Estimates, from a fitted model

Meanwhile, the ML-estimated lattice constant a of Ho3P5O12 (space group I-43m, no. 217) is 11.7 Å.
Worth remembering: NaFeSb has an ML-estimated polycrystalline bulk modulus of 44.8 GPa.